Approximate values from a learned model (not simulated directly)

Hf2Sc14Ti16C3N21 in P2/m by ML-r2SCAN => interband ε2 (5 eV) 7.5
Ge₂LaNRu₂ in I4/mmm by ML-r2SCAN => interband ε2 (5 eV) 8.2
MnSiZn11 in C2/m by ML-r2SCAN => interband ε2 (5 eV) 4.6
Ba3Au2Cu4 in C2/m by ML-r2SCAN => interband ε2 (5 eV) 3.8